Learned estimates of DFT results for possibly hypothetical materials (not calculations):

Compound; Space group; Method; ε_s
rhombohedral MgGeF6; R-3, no. 148; ML-r²SCAN; 4.6
TlCuThSe3; Cmcm; ML-r2SCAN and r2SCAN+rVV10; 19
tetragonal K3VO4; I-42m, no. 121; ML-r²SCAN; 6.1
tetragonal MgAl2Se4; I-4, no. 82; ML-HSEsol; 7
monoclinic Ba7Be3Fe2Mo3N14; Cc, no. 9; ML-r²SCAN; 18
orthorhombic AgMnPdO4; Imma, no. 74; ML-r2SCAN+U and HSE06; 13
Rb2LiNp3O12; R-3m; ML-r²SCAN; 13
ZnC3P4H2; Pna21; ML-r²SCAN; 7
La6WSe12; R-3; ML-r2SCAN and HSE06; 26
monoclinic Zn2Co3CuSn3F18; P2/m, no. 10; ML-r2SCAN+U and HSE06; 13
monoclinic MgGa4HgS8; P21/c, no. 14; ML-r²SCAN; 10
monoclinic MnZn2GaS4; P21, no. 4; ML-r2SCAN+rVV10 and PBEsol+U; 10